Approximate values from a learned model for possibly hypothetical materials

Na2Cd3Br8 in C2/m by ML-hybrid DFT (HSE06) => predicted bandgap 4.1 eV
In0.3125Al0.6875As0.5625P0.4375/AlAs0.5Sb0.5 on InP(110) by ML-HSE06 + SOC (remark: this method failed a lab check) => hole barrier from In0.3125Al0.6875As0.5625P0.4375 into AlAs0.5Sb0.5 -0.4 eV
HfPoSe4 in P2/m by ML-r2SCAN+rVV10 => effective hole mass 0.4 m_e
Ba2FeF6 in Cmce, (110) surface, from the bulk band edges by ML-DFT (r2SCAN) => ionisation energy 3.8 eV